Crystal & Space group & Functional & Electron effective mass m* [m₀] \\
\hline
SrIF & P4/nmm & ML-r2SCAN+rVV10 & 0.57 \\
(NH$_{4}$)$_{2}$SO$_{3}$·H$_{2}$O & Pnma, orthorhombic & ML-r2SCAN+rVV10 & 0.58 \\
Al3 B1 N4 & Pc, monoclinic & ML-r²SCAN & 0.49 \\
Ho2Hf2O5S2 & I4/mmm & ML-r²SCAN & 0.66 \\
Br4 H2 K1 Rb1 & I422, tetragonal & ML-r2SCAN+rVV10 & 0.38 \\
C10H10S4 & P21/c & ML-r2SCAN+rVV10 & 3.3 \\
Cd1 Li1 Rb1 Te2 & I$\bar{4}$m2, tetragonal & ML-r2SCAN+rVV10 & 0.202 \\
In2 O5 Sr2 & Pnma, orthorhombic & ML-r2SCAN+U & 0.33 \\
La3Li2O9 & P-1 & ML-r²SCAN & 4.3 \\
Ir1 Mo1 O6 Zr2 & P1, triclinic & ML-r²SCAN & 3.7 \\
Cr3 Nb2 O9 Ta1 & P2$_{1}$/c, monoclinic & ML-r2SCAN+U & 4.0 \\
Ge1 Na3 O12 Si3 Ta1 & Ia$\bar{3}$, cubic & ML-r²SCAN & 1.08 \\